Estimates for ideal, clean interfaces

Formula; Method; Work of separation per unit area [J m⁻²]
Pnma PtSi(011) on I4/mcm Mo2B(101); estimated r2SCAN+rVV10; 3.61
Ta2AlC(0001) on top of ScNi2(100); estimated r2SCAN+rVV10; 4.5